# A fitted model's guesses for known or invented materials (not first-principles results)

When KSmS<sub>2</sub>(10-14) (R-3m) deposited on PtAs<sub>2</sub>(110) (Pa-3) is calculated with ML-r2SCAN+rVV10, the shortest nearest-neighbour distance across the interface is 2.39 Å.
When BiGaO<sub>3</sub>(100) (Pcca) deposited on Mg<sub>2</sub>V<sub>2</sub>O<sub>7</sub>(001) (P-1) is calculated with ML-r2SCAN+rVV10, the shortest nearest-neighbour distance across the interface is 1.95 Å.
We ran ML-r2SCAN+rVV10 on Ir(100) (Fm-3m) deposited on K<sub>2</sub>PtS<sub>2</sub>(011) (Immm) and found that its shortest nearest-neighbour distance across the interface is 2.42 Å.
When Nb(110) (Im-3m) deposited on GaP(100) (F-43m), coincidence cell 2 is calculated with ML-r2SCAN+rVV10, the shortest nearest-neighbour distance across the interface is 2.47 Å.
When ZnSnP<sub>2</sub>(110) (I-42d) deposited on CdSe(11-20) (P6<sub>3</sub>mc) is calculated with ML-r2SCAN+rVV10, the shortest nearest-neighbour distance across the interface is 2.42 Å.
When BiF<sub>3</sub>(100) (Pnma) deposited on PmPo(100) (Fm-3m) is calculated with ML-r2SCAN+rVV10, the shortest nearest-neighbour distance across the interface is 2.22 Å.
When P-3m1 MgCl2(0001) on Fm-3m SrF2(111) is calculated with ML-r2SCAN+rVV10, the shortest nearest-neighbour distance across the interface is 3.11 Å.
We ran ML-r2SCAN+rVV10 on VB(111) (Cmcm) deposited on Zn<sub>2</sub>SnO<sub>4</sub>(010) (Imma) [spinel (110)] and found that its shortest nearest-neighbour distance across the interface is 1.54 Å.
When TaP(101) (I4<sub>1</sub>md) deposited on SiO<sub>2</sub>(01-11) (P3<sub>2</sub>21) is calculated with ML-r2SCAN+rVV10, the shortest nearest-neighbour distance across the interface is 1.94 Å.
We ran ML-r2SCAN+rVV10 on Zn(0001) (P6<sub>3</sub>/mmc) deposited on In<sub>2</sub>Si<sub>2</sub>O<sub>7</sub>(110) (C2/m) and found that its shortest nearest-neighbour distance across the interface is 2.04 Å.
We ran ML-r2SCAN+rVV10 on ScPt(110) (Pm-3m) deposited on Ac(110) (Fm-3m) and found that its shortest nearest-neighbour distance across the interface is 3.03 Å.
When Zn<sub>2</sub>PN<sub>3</sub>(100) (Cmc2<sub>1</sub>) deposited on Ti<sub>3</sub>AlC(100) (Pm-3m), coincidence cell 3 is calculated with ML-r2SCAN+rVV10, the shortest nearest-neighbour distance across the interface is 1.93 Å.
We ran ML-r2SCAN+rVV10 on Ag<sub>3</sub>Sn(001) (Pmmn) deposited on AgYTe<sub>2</sub>(001) (P-42<sub>1</sub>m) and found that its shortest nearest-neighbour distance across the interface is 2.84 Å.
When YNi<sub>2</sub>(100) (Fd-3m) deposited on TiS<sub>3</sub>(001) (P2<sub>1</sub>/m) is calculated with ML-r2SCAN+rVV10, the shortest nearest-neighbour distance across the interface is 2.17 Å.
When As<sub>2</sub>Te<sub>3</sub>(001) (C2/m) deposited on LaN(100) (Fm-3m) is calculated with ML-r2SCAN+rVV10, the shortest nearest-neighbour distance across the interface is 1.88 Å.
We ran ML-r2SCAN+rVV10 on P4/nmm WO3(001) on P63/mmc NiAs(10-10) and found that its shortest nearest-neighbour distance across the interface is 1.96 Å.